formula  space group  case  functional  remark  result
ErPO4  I41/a  interstitial H  an ML model of the study of a defect (r2SCAN, against HSE06's band edges)  further charges may be stable  defect formation energy at mid-gap under the most favorable growth conditions 2.28 eV
MgPd₂O₄  C2/m  -  ML-HSE06  -  estimated band gap 0.69 eV
Al0.9375Ga0.0625As/Zn0.0625Mg0.9375Se on InP(001)  -  -  ML-HSE06 + spin-orbit coupling  this method failed a lab check  barrier height for holes going from Al₀.₉₃₇₅Ga₀.₀₆₂₅As to Zn₀.₀₆₂₅Mg₀.₉₃₇₅Se 1.53 eV
ScVO4  Cmcm  V on Sc's site, in the growth that favours it most  ML-r2SCAN with HSE06 band edges  further charges may be stable  formation energy for E_F in the middle of the band gap 0.00 eV
TlCl3  C2/m  -  ML-HSE06  -  estimated band gap 3.25 eV
SiGe (Ge fraction 0.75)/In₀.₄₃₇₅Al₀.₄₃₇₅Ga₀.₁₂₅As heterojunction, (001) orientation, at the in-plane lattice constant of InP  -  -  ML-HSE06 + spin-orbit coupling  this method failed a lab check  barrier height for electrons going from Si₀.₂₅Ge₀.₇₅ to In₀.₄₃₇₅Al₀.₄₃₇₅Ga₀.₁₂₅As 0.24 eV
MoIn₉ScO₁₅  Pnnm  (100) slab  ML-r2SCAN+rVV10  -  specific surface energy 1.03 J m⁻²
Ce2CuS4  P21/c  (320) surface, from the bulk band edges  ML-HSE06  -  E_vac − E_VBM 5.58 eV
ML BiOBr on an Au(111) electrode  -  -  ML-r2SCAN+rVV10  -  work of separation without relaxation 0.39 J m⁻²
ScSrIO₆  P-31c  -  ML-r2SCAN  -  heat of formation -2.12 eV/atom
melt-quenched amorphous aluminum lanthanum zinc oxide (La/(Al+La+Zn) = 0.13, Zn/(Al+La+Zn) = 0.06)  -  -  ML-r2SCAN+rVV10  a learned potential made the glass  ΔE_f -3.24 eV/atom
melt-quenched amorphous Si–As–Se–S (13 at.% Si, 60 at.% As, 18 at.% Se and 9 at.% S)  -  -  ML-r2SCAN+D3  a learned potential made the glass  formation energy E_f -0.06 eV/atom
Co(0001) on AlF3(10−10) (rhombohedral trifluoride structure)  -  -  ML-r2SCAN+rVV10  this method failed a lab check  work of interfacial separation per unit area 0.26 J m⁻²
Zn₄Li₃NaF₁₂  Im-3  -  ML-r2SCAN  -  optical dielectric constant calculated with r2SCAN 2.28
LaH₂ on top of α-Ga₂O₃(11-20)  -  -  ML-r2SCAN with HSE06 band edges  this method failed a lab check  Φ_Bn 0.22 eV
GaYZn₃O₆  R3m  antisite yttrium on the gallium sublattice (Y_Ga), in the growth regime where the defect forms most readily  ML-r2SCAN with HSE06 band edges  further charges may be stable  formation energy for E_F in the middle of the band gap 0.86 eV